Te₅₁As₂₇Se₂₂ glass
functional: ML-r2SCAN with HSE06's shift
remark: a learned potential made the glass; this method failed a lab check
predicted E_Tauc: 0.80 eV

SiO₂-ZrO₂-CaO-B₂O₃ glass (molar ratio 45.2:24.7:22.6:7.5)
functional: ML-r2SCAN with HSE06's shift
remark: a learned potential made the glass; this method failed a lab check
predicted E_Tauc: 5.79 eV